Machine-learning estimates for known or invented materials (not simulated directly).

ML-DFT (PBEsol) run on orthorhombic AuNb3 (Cmmm, No. 65), (111) surface finished: surface energy = 2.3 J m-2
ML-r2SCAN+rVV10 with HSE06 band edges run on tetragonal Al2ZnS4 (I-4, No. 82), V_Al, in the growth limit that most favours this defect (remark: further charges may be stable) finished: energy of defect formation with the Fermi level at the gap centre = 2.7 eV
ML-r2SCAN meta-GGA run on triclinic RaBa2O6 (P-1, No. 2) finished: predicted E_gap = 3.1 eV
ML-r2SCAN+rVV10 run on amorphous La46Ca36Mg12Ge6 oxide (remark: a learned potential made the glass) finished: per-atom formation energy = -3.3 eV/atom
ML-r2SCAN+rVV10 run on TiONi in bilayer form (remark: this method failed a lab check) finished: ideal work of separation = 0.41 J m-2
ML-r2SCAN with HSE06's shift run on amorphous Ti55Te24Nb16Fe5 oxide (remark: a learned potential made the glass; this method failed a lab check) finished: predicted Tauc gap = 3.8 eV
ML-r2SCAN+rVV10 run on trigonal Mg3O2Se (P-3m1, No. 164) finished: electron band mass = 0.3 m_0
ML-r2SCAN meta-GGA run on orthorhombic SrRb6Br8 (Pmn2_1, No. 31) finished: enthalpy of formation = -2.1 eV/atom
ML-r2SCAN+rVV10 run on amorphous AlInSiTiOx (Al:In:Si:Ti = 39:23:23:15) (remark: a learned potential made the glass) finished: modulus of elasticity in tension = 109 GPa
ML-r2SCAN+rVV10 with HSE06 band edges run on SrSb2O6(10-11) covered by Au2O3(110), fit 2 finished: E_v(Au2O3) - E_v(SrSb2O6) = 1.4 eV
ML-r2SCAN+rVV10 with HSE06 band edges run on Rh(111)/single-layer GeSe contact (remark: this method failed a lab check) finished: electron Schottky barrier = 0.8 eV
ML-r2SCAN+rVV10 with HSE06 band edges run on Pt3Sn(111)/CaO(001) (rock salt type) interface finished: electron Schottky barrier = 3.0 eV
ML-r2SCAN+U run on rhombohedral CoZn2F6 (R3, No. 146) finished: bulk modulus K = 69 GPa
an ML model of a dielectric-dependent hybrid+SOC run on LaScO3/La0.5Bi0.5Al0.25Sc0.75O3 on KNbO3(001) (remark: this method failed a lab check) finished: E_v(LaScO3) - E_v(La0.5Bi0.5Al0.25Sc0.75O3) = -0.8 eV
ML-HSE06 hybrid DFT run on monoclinic ScS2H2Cl (P2_1/m, No. 11) finished: predicted E_gap = 2.8 eV
ML-r2SCAN+rVV10 with HSE06 band edges run on CsICl2(12-32) covered by BaCO3(100) finished: E_v(BaCO3) - E_v(CsICl2) = 0.0 eV
ML-r2SCAN+rVV10 run on Rh(100)/single-layer MoSSe (Se side down) contact finished: unrelaxed work of adhesion = 1.6 J m-2
ML-r2SCAN meta-GGA run on hexagonal Fe5Yb (P6/mmm, No. 191), Yb/Fe site exchange, charge: 0 finished: energy required to interchange two atoms on nearby lattice sites = 2.2 eV
ML-r2SCAN meta-GGA run on tetragonal CuMg2Ge2O7 (P-42_1m, No. 113) (remark: without LO-TO splitting) finished: top zone-centre optical mode = 862 cm-1
ML-r2SCAN+rVV10 with HSE06 band edges run on BeO(10-10) covered by rhombohedral InSe(0001) finished: E_v(InSe) - E_v(BeO) = 2.8 eV
ML-r2SCAN+rVV10 with HSE06 band edges run on BaCu2Se2(001) covered by Bi2OS2(001) finished: E_v(Bi2OS2) - E_v(BaCu2Se2) = -0.8 eV
ML-r2SCAN meta-GGA run on monoclinic Sn2MgSe4 (C2, No. 5) finished: static dielectric constant = 15
ML-GW (G0W0 from r2SCAN) run on monoclinic PbCu15Si16O48 (Cm, No. 8) finished: predicted E_gap = 3.3 eV
ML-r2SCAN+rVV10 with HSE06 band edges run on RbLuS2(0001) covered by BeTe(111)A finished: E_v(BeTe) - E_v(RbLuS2) = -1.5 eV
ML-DFT-LDA run on Rh7Zn3 (P4/mmm), (112) surface finished: vacuum work function = 5.2 eV
ML-r2SCAN meta-GGA run on monoclinic AlPtHfLi (C2/m, No. 12) finished: shear modulus μ = 71 GPa
ML-r2SCAN meta-GGA run on triclinic K2S2O8 (P-1, No. 2), (100) surface, from the bulk band edges finished: ionization energy = 7.2 eV
ML-r2SCAN+rVV10 run on amorphous C37Si42H21 at 1.859 g/cm³ (remark: a learned potential made the glass) finished: modulus of elasticity in tension = 100 GPa
ML-r2SCAN meta-GGA run on orthorhombic MgCoSnAs2Au (Ibam, No. 72) finished: ω_p = 2.6 eV
ML-r2SCAN+rVV10 run on Ag(001) on MgF2(101) (rutile structure) (remark: this method failed a lab check) finished: work of separation W_sep = 0.5 J m-2
ML-r2SCAN+rVV10 run on trigonal Sb2Te2S (P-3m1, No. 164), temperature: 300 finished: isotopically pure average lattice thermal conductivity at 300 K (r2SCAN, BTE) = 1.6 W m⁻¹ K⁻¹
ML-DD-RSH-CAM run on orthorhombic PtNa2Se2 (Cmc2_1, No. 36), F_Se (remark: further charges may be stable) finished: charge-state transition level (+/0) referenced to the VBM = 1.1 eV